HfCa₃Ge₂O₉ (No. 14)
functional: ML-r²SCAN
density: 5.05 g/cm³

FeCd₇Cu₁₆O₃₂ (No. 82)
functional: ML-r2SCAN+U
density: 6.66 g/cm³

W₃Ge₂O₁₃ (No. 157)
functional: ML-r2SCAN+U
density: 5.83 g/cm³

BaCu3Sb2 (C2/m)
functional: ML-r2SCAN+rVV10
density: 7.20 g/cm³